A fitted model's guesses (not first-principles results)

When interstitial H in Cu2ScGaO4 [P-3m1] is calculated with ML-HSE06 (remark: further charges may be stable), the (0/1−) defect level above the top of the valence band is 2.08 eV.
When the BeGaAsS (120) surface [Pna2_1, orthorhombic] is calculated with ML-r²SCAN+rVV10, the surface energy γ is 0.77 J/m^2.